Neural-network predictions for possibly hypothetical materials (not first-principles results).

N6H5O3AsSn [Cc] by ML-r2SCAN+rVV10 shifted to the HSE06 gap -> refractive index at 589 nm 1.81